{"formula": "R3m GeTe(11-20) covered by P6_3/mmc Hf3Al3C5(0001)", "xc": "ML-r2SCAN+rVV10 with HSE06 band edges", "remark": "this method failed a lab check", "Schottky barrier Φ_n [eV]": 0.52}
{"formula": "Pm-3m TiTc(110) on I-42d CdGeAs2(110)", "xc": "ML-r2SCAN+rVV10 with HSE06 band edges", "remark": "this method failed a lab check", "Schottky barrier Φ_n [eV]": -0.18}
{"formula": "P21/c MoO2(10-1) on P-43m Cu3TaS4(110)", "xc": "ML-r2SCAN+rVV10 with HSE06 band edges", "remark": "this method failed a lab check", "Schottky barrier Φ_n [eV]": 2.01}
{"formula": "R-3m Sb2Te3(0001) covered by I4/mmm TiH2(101)", "xc": "ML-r2SCAN+rVV10 with HSE06 band edges", "remark": "this method failed a lab check", "Schottky barrier Φ_n [eV]": -0.34}
{"formula": "P6/mmm ThNi2(10-10) on R-3m RbTbSe2(0001)", "xc": "ML-r2SCAN+rVV10 with HSE06 band edges", "remark": "this method failed a lab check; 4f levels left out", "Schottky barrier Φ_n [eV]": 2.49}
{"formula": "F-43m ZnS(110) covered by Pm-3m MgAu(100)", "xc": "ML-r2SCAN+rVV10 with HSE06 band edges", "remark": "this method failed a lab check", "Schottky barrier Φ_n [eV]": 1.34}
{"formula": "C2/c BeP2(11-1) covered by P-3m1 Co2AlSi2(11-20)", "xc": "ML-r2SCAN+rVV10 with HSE06 band edges", "remark": "this method failed a lab check", "Schottky barrier Φ_n [eV]": 0.80}
{"formula": "Pnnm CrB4(100) on Pmc21 AlGaN2(010) [wurtzite (10-10)]", "xc": "ML-r2SCAN+rVV10 with HSE06 band edges", "remark": "this method failed a lab check", "Schottky barrier Φ_n [eV]": 1.92}
{"formula": "Cmc2_1 SrBi2Ta2O9(100) covered by Fd-3m Pd13Te3(100)", "xc": "ML-r2SCAN+rVV10 with HSE06 band edges", "remark": "this method failed a lab check", "Schottky barrier Φ_n [eV]": 0.83}
{"formula": "I4/mcm SrS2(100) covered by Pm-3m RuAl(100)", "xc": "ML-r2SCAN+rVV10 with HSE06 band edges", "remark": "this method failed a lab check", "Schottky barrier Φ_n [eV]": 1.54}
{"formula": "P4_2/mnm ZnSb2O6(100) covered by R-3 Pd20Te7(01-12)", "xc": "ML-r2SCAN+rVV10 with HSE06 band edges", "remark": "this method failed a lab check", "Schottky barrier Φ_n [eV]": -0.10}
{"formula": "F-43m BeTe(110) covered by Fm-3m Ir2P(110)", "xc": "ML-r2SCAN+rVV10 with HSE06 band edges", "remark": "this method failed a lab check", "Schottky barrier Φ_n [eV]": 1.46}
{"formula": "Pnma SrRuO3(100) on F-43m ZnS(100), fit 2", "xc": "ML-r2SCAN+rVV10 with HSE06 band edges", "remark": "this method failed a lab check", "Schottky barrier Φ_n [eV]": 1.69}
{"formula": "I-42d AgGaS2(101) covered by Pm-3m TbHg(110)", "xc": "ML-r2SCAN+rVV10 with HSE06 band edges", "remark": "this method failed a lab check; 4f levels left out", "Schottky barrier Φ_n [eV]": 0.49}
{"formula": "P6_3/mmc GaSe(0001) covered by Pm-3m CoAl(110)", "xc": "ML-r2SCAN+rVV10 with HSE06 band edges", "remark": "this method failed a lab check", "Schottky barrier Φ_n [eV]": 0.61}
{"formula": "P6_3/mmc K3Sb(0001) covered by Fm-3m Au(111), fit 3", "xc": "ML-r2SCAN+rVV10 with HSE06 band edges", "remark": "this method failed a lab check", "Schottky barrier Φ_n [eV]": 0.19}
{"formula": "I4/mmm Ba2HfS4(001) covered by P3_112 V6C5(0001)", "xc": "ML-r2SCAN+rVV10 with HSE06 band edges", "remark": "this method failed a lab check", "Schottky barrier Φ_n [eV]": -0.87}
{"formula": "I4/m Nb5Te4(100) on P63/mmc MoSe2(0001)", "xc": "ML-r2SCAN+rVV10 with HSE06 band edges", "remark": "this method failed a lab check", "Schottky barrier Φ_n [eV]": 0.45}
{"formula": "Pmc2_1 AlGaN2(010) [wurtzite (10-10)] covered by Fddd TiSi2(001)", "xc": "ML-r2SCAN+rVV10 with HSE06 band edges", "remark": "this method failed a lab check", "Schottky barrier Φ_n [eV]": 1.69}
{"formula": "P63/mmc Tm(10-10) on Fm-3m PbTe(100)", "xc": "ML-r2SCAN+rVV10 with HSE06 band edges", "remark": "this method failed a lab check; 4f levels left out", "Schottky barrier Φ_n [eV]": -0.11}
{"formula": "I-42d CdSiAs2(110) covered by Im-3m Fe(110)", "xc": "ML-r2SCAN+rVV10 with HSE06 band edges", "remark": "this method failed a lab check", "Schottky barrier Φ_n [eV]": 0.46}
{"formula": "P4_2/mnm GeO2(100) covered by I4/m Ti4O5(100)", "xc": "ML-r2SCAN+rVV10 with HSE06 band edges", "remark": "this method failed a lab check", "Schottky barrier Φ_n [eV]": -0.04}
{"formula": "P4_2/mnm MgF2(100) covered by P6_3/mcm Sc5Ge3(0001)", "xc": "ML-r2SCAN+rVV10 with HSE06 band edges", "remark": "this method failed a lab check", "Schottky barrier Φ_n [eV]": 1.68}
{"formula": "P4mm PbZrO3(100) covered by Pm-3m TaIr3(111)", "xc": "ML-r2SCAN+rVV10 with HSE06 band edges", "remark": "this method failed a lab check", "Schottky barrier Φ_n [eV]": 0.91}